A machine-learned model estimated all of the following values to approximate the stated functional; they are not calculations or measurements. Some random noise has been added.

The estimated r²SCAN+rVV10 value of the film-substrate work of separation (including relaxation, with the impurity remaining on the surface where it is more stable) for the interface between Bi(0001) and CoSi2(110) containing Mn at an areal density of 9.2 nm^-2 (remark: this method has passed no lab check, and failed one on pairs that react) is 1.52 J m⁻².
The short answer is that the estimated HSE Eb for neutral defects (positive if bound) for the Co(Sn)–Sb(O) center in α-SnO is 0.62 eV.
At the estimated HSE level, the E$_b$ for neutral defects (energy released on pairing) for a defect pair of a Zn interstitial defect and a Pd interstitial defect ($\mathrm{Zn_{i}}$–$\mathrm{Pd_{i}}$) in diamond cubic Si is about 1.0 eV.
When the first-neighbour pair formed by the Mo-on-W substitution and the Nb adatom in 1L WSe2 is treated with estimated HSE, the pair stabilization energy (energy saved by combining two neutral defects into a neutral complex) is 1.20 eV.
The estimated HSE result for the interstitial detachment energy (cost of moving the added interstitial far from the cluster, all species neutral) of the complex formed when one Mn atom in an interstitial position joins a complex of one vacancy and four Ge on adjoining lattice sites in diamond cubic Si (Fd-3m) is about 2.86 eV.
The estimated r²SCAN number for the interfacial segregation energy (energy at the preferred interface site, taking the semiconductor interior as zero) of the Mg (hcp)/Ge(100) interface with the B interstitial (remark: an idealized interface) is -3.0 eV.
What does estimated r²SCAN give for the dopant segregation energy (positive if the dopant prefers the semiconductor interior to every interface site) of CrGe on Si(111) with Sb at a site normally held by Si at the interface (remark: an idealized interface)? about -0.98 eV.
Using estimated r²SCAN, we find that the relaxed separation work (lower of the values for leaving the impurity on the film or on the substrate) for K(110) on Ta-ended tungsten carbide-structured TaN(0001) with Cl at a dose of 8.4e14 cm^-2 trapped beneath the film (remark: not checked against measurements) is 0.02 J m⁻².
For the N_i defect in the interfacial region of Cu (fcc)/Si(110) (remark: an idealized interface), the estimated r²SCAN segregation energy per dopant atom is -1.40 eV.
Estimated HSE | the As(O)-S(i) associate in tetragonal tin monoxide | binding energy (positive if they attract) (between neutral defects) | 0.1 eV
For the solute segregation energy (energy with the dopant at its preferred interface site less that with it in the semiconductor) for interstitial C at the interface of Si(100) with an overlayer of CaGe (remark: an idealized interface), the estimated r²SCAN value is -1.6 eV.
According to estimated HSE, the association energy for neutral defects (positive = bound) for an Ag interstitial next to a vanadium interstitial in zinc-blende Si₀.₅Ge₀.₅ (#216, an ordered alloy) equals about 0.56 eV.
At the estimated HSE level, the interstitial trapping energy (energy before capture minus energy after, neutral charge states throughout) for the complex formed when Li at an interstitial site joins the vacancy-dopant cluster GaV in diamond-cubic Ge is 1.9 eV.
System: Ti5Ge3 on Ge(100) with an interstitial Li atom at the interface (remark: an idealized interface); functional: estimated r²SCAN; interface segregation energy (lowest-energy interface site minus semiconductor bulk site): -0.6 eV.
The estimated r²SCAN+rVV10 functional places the relaxed separation work (lower of the values for leaving the impurity on the film or on the substrate) for the Bi(0001)/VC(001) interface with 3.9 atoms of S per square nanometre (remark: this method has passed no lab check, and failed one on pairs that react) at 0.5 J m⁻².
Evaluating the relaxed separation work for the Ta(110)/Ti2N(111) boundary decorated with Ti at a dose of 7.8e14 cm^-2 (remark: this method has passed no lab check, and failed one on pairs that react) with estimated r²SCAN+rVV10 gives 3.15 J m⁻².
We consider interstitial Li next to interstitial Nb in alpha-quartz GeO2 (P3121), for which the estimated HSE pair binding energy (> 0 is attractive) for neutral pair from neutral constituents is 1.8 eV.
We report the estimated r²SCAN interfacial work of separation for the Sn(100)/ZrSiO4(101) interface with B at a dose of 9.6e14 cm^-2 (remark: not checked against measurements) as about 0.6 J m⁻².
